At the ML-r2SCAN level, CoMgFeCaO6 [Pc, no. 7] shows a magnitude of the spin polarisation of the Fermi-level density of states of 94.8 %.
At the ML-r2SCAN level, Cd4ZrTa3Ni8 [R-3m] shows an unscreened intraband plasma energy of 3.49 eV.
According to ML-r2SCAN, Bi2W5Ta6 [I4/mmm, no. 139] has a DOS at the Fermi level of 0.62 per eV per atom.
According to ML-r2SCAN shifted to the HSE06 gap, Ti2ThBa3O9 [P-3m1, no. 164] has an energy at which direct absorption first reaches 1 per micrometre of 4.19 eV.